Machine-learning estimates for real and hypothetical materials (not calculations):

- monoclinic SrZr3O4F6 (C2/c): ML-r2SCAN shifted to the HSE06 gap direct optical absorption coefficient α at λ = 589 nm 0.0 per μm